Q: What does ML-r2SCAN+rVV10 give for the (110) surface of KBa2Ag3Te6 [Immm]?
A: The surface energy is 0.41 J/m2.

Q: What does ML-r2SCAN give for BaCaSn4 [No. 10]?
A: The formation energy is -0.59 eV/atom.

Task: estimate the ML-r2SCAN result for Y6TeAs2P2S [No. 148].
Answer: resistivity at 300 K 20.9 μΩ cm

Q: What does ML-r2SCAN+rVV10 give for cubic Ca3BiN(110)/trigonal Sm2O2Se(01-11) (remark: this method failed a lab check)?
A: The work of separation is 0.58 J/m².

Task: estimate the ML-r2SCAN result for AgZn2GaTe4 [I-42m] (temperature: 300).
Answer: mean lattice thermal conductivity with one isotope of each element at 300 K by the Boltzmann equation in r2SCAN 4.5 W/(m K)

Task: estimate the ML-r2SCAN result for the (001) surface of Ca5InGa4 [No. 123].
Answer: work function 3.60 eV

Q: What does ML-r2SCAN+rVV10 with HSE06 band edges give for the Tl(0001)/CaF2(110) interface?
A: The electron barrier is 3.91 eV.

Task: estimate the ML-r2SCAN+rVV10 result for BaGa4Te7 [Pmn21].
Answer: hole mass 0.79 m_e

Task: estimate the ML-r2SCAN+rVV10 with HSE06 band edges result for the V_{Al} defect in zinc thioaluminate [No. 166] (remark: further charges may be stable).
Answer: transition level above valence band (0/-1) 0.57 eV

Q: What does ML-r2SCAN with HSE06 band edges give for YSn3 on 3C-SiC(001) (remark: this method failed a lab check)?
A: The electron barrier is 0.33 eV.

Task: estimate the ML-r2SCAN+rVV10 with HSE06 band edges result for a rhombohedral NaErS2(0001)/trigonal SrMg2N2(0001) junction (remark: 4f levels left out).
Answer: valence offset (film less substrate) -1.28 eV

Task: estimate the ML-HSE06 result for In3Ge4Bi3Pd2 [No. 12].
Answer: estimated band gap 0.00 eV

Q: What does ML-r2SCAN+rVV10 give for Y(0001) on HfSiO4(100) (zircon structure) (remark: this method failed a lab check)?
A: The work of separation is 1.59 J/m².

Task: estimate the ML-r2SCAN result for LaPO3 [No. 11].
Answer: electronic permittivity by r2SCAN 4.10

Task: estimate the ML-r2SCAN result for Cu5AgAu6 [No. 71].
Answer: bulk modulus 152 GPa

Task: estimate the ML-r2SCAN result for ZrO2–HfO2–Nb2O5–TiO2 glass (46.9 mol% ZrO2, 33.5 mol% HfO2, 11.7 mol% Nb2O5, 7.8 mol% TiO2) (remark: a learned potential made the glass).
Answer: static dielectric constant 22.2

Q: What does ML-r2SCAN+rVV10 with HSE06 band edges give for cubic LaB6(111) on top of orthorhombic ZnSiN2(010) (remark: this method failed a lab check)?
A: The electron barrier is 2.17 eV.

Task: estimate the ML-r2SCAN result for Si0.59Al0.41O1.15N0.43 glass (remark: a learned potential made the glass).
Answer: formation energy -2.41 eV/atom

Task: estimate the ML-r2SCAN+rVV10 result for the Al(001)/diamond-type C(111) interface (remark: this method failed a lab check).
Answer: work of separation 1.02 J/m²

Task: estimate the ML-r2SCAN with hybrid band edges result for amorphous AlO0.33N0.78 in contact with InGaP2 (remark: a learned potential made the glass; this method failed a lab check).
Answer: electron barrier 1.32 eV

Q: What does an ML model of a dielectric-dependent hybrid+SOC give for KNb0.5Sb0.5O3/Ba0.5Pb0.5Hf0.75Sn0.25O3 on AgNbO3(001) (remark: this method failed a lab check)?
A: The hole barrier from the first layer into the second is -1.00 eV.

Q: What does ML-r2SCAN give for Sr2Ti3O8 [No. 65]?
A: The bulk modulus is 184 GPa.

Task: estimate the ML-r2SCAN+rVV10 result for Ge27Si18Te55 glass (at.%) (remark: a learned potential made the glass).
Answer: density 4.84 g/cm³

Q: What does ML-r2SCAN+rVV10 give for orthorhombic Ag3Sn(001)/trigonal CaMg2Sb2(0001) (remark: this method failed a lab check)?
A: The work of separation is 0.93 J/m².

Q: What does ML-r2SCAN give for K2LiAsO4 [No. 36]?
A: The estimated band gap is 4.77 eV.

Task: estimate the ML-r2SCAN+rVV10 result for orthorhombic ScAlN2(110) [wurtzite (10-10)]/tetragonal ZrO2(100), coincidence cell 2 (remark: this method failed a lab check).
Answer: work of separation 2.31 J/m²

Task: estimate the ML-r2SCAN result for a neutral O vacancy in Lu2Ge2O7 [C2/m] (O-rich).
Answer: formation energy 3.60 eV

Task: estimate the ML-r2SCAN+rVV10 result for PrSb7Te12 [No. 12].
Answer: electron effective mass 0.224 m_e

Q: What does ML-r2SCAN+rVV10 with HSE06 band edges give for a cubic LaN(100)/cubic Y2O3(110) junction?
A: The valence offset (film less substrate) is 2.76 eV.

Task: estimate the ML-r2SCAN result for the (331) surface of FeSi12 [No. 225].
Answer: work function 4.78 eV

Task: estimate the ML-HSE06 result for the N_{C} defect in boron carbide [No. 166] (remark: further charges may be stable).
Answer: transition level above valence band (+1/0) 1.50 eV

Task: estimate the ML-r2SCAN result for Ca2Rh3PtSn4 [P-4m2].
Answer: formation energy -0.66 eV/atom